Surrogate-model predictions

[estimated HSE] α-GaN, Sr-F pair (Sr_Ga–F_i) (remark: shallow levels aren't counted): (0/-) charge transition level above the VBM = 1.05 eV
[ML-r²SCAN] fluorite-type CaF2, Mo_i diffusion, q = +2: migration barrier = 2.14 eV
[ML-predicted HSE] beta-Ga2O3 [No. 12], P-Co pair (P_Ga–Co_i): association energy ((P_Ga–Co_i)⁴⁺ from P_Ga²⁺ + Co_i²⁺, positive means attraction) = -1.27 eV
[surrogate HSE] zinc-blende GaAs, Li-O pair (Li_Ga–O_As): association energy (Fermi energy at the conduction band edge, positive means attraction) = 0.97 eV
[ML-estimated HSE] 4H-SiC, Cl-Si pair (Cl_C–Si_i): association energy ((Cl_C–Si_i)⁻ from Cl_C⁻ + Si_i⁰, positive means attraction) = 3.13 eV
[ML-predicted HSE] wurtzite AlN, La-Cl pair (La_Al–Cl_i) (remark: shallow levels aren't counted): (0/-) charge transition level above the VBM = 3.23 eV
[estimated r²SCAN] C54 TiSi2, diffusion of the Pt_Si-V_Si complex: migration barrier = 1.4 eV
[surrogate HSE] bixbyite In2O3, Nb-Sb pair (Nb_In–Sb_In) (remark: shallow levels aren't counted): (3+/2+) charge transition level above the VBM = 2.47 eV
[ML-HSE] zinc-blende GaP [F-43m], As on P's site next to a vacancy of P (remark: shallow levels aren't counted): (-/3-) charge transition level below the CBM = 0.19 eV
[surrogate HSE] BN [No. 216], C-F pair (C_B–F_i): association energy ((C_B–F_i)⁺ from C_B⁺ + F_i⁰, positive means attraction) = 0.57 eV
[estimated HSE] CuAu-type InGaAs2, Mg-Zn pair (Mg_In–Zn_Ga), alloy in an ordered configuration (remark: shallow levels aren't counted): (-/2-) charge transition level above the VBM = 0.21 eV
[ML-predicted r²SCAN] bixbyite Y2O3, B_i diffusion, q = +1: migration barrier = 1.58 eV
[surrogate HSE] wurtzite ZnO [P63mc], P on O's site next to a vacancy of Zn: association energy (neutral pair from neutral constituents, positive means attraction) = 3.52 eV
[ML-predicted HSE] zinc-blende AlAs, F-Ni pair (F_As–Ni_i) (remark: shallow levels aren't counted): (0/2-) charge transition level above the VBM = 1.82 eV
[ML-estimated HSE] zinc-blende ZnTe, Fe_i diffusion, q = +3: migration barrier = 0.83 eV
[estimated HSE] monoclinic HfO2, diffusion of the Ni_Hf-V_Hf complex, q = +2: migration barrier = 3.09 eV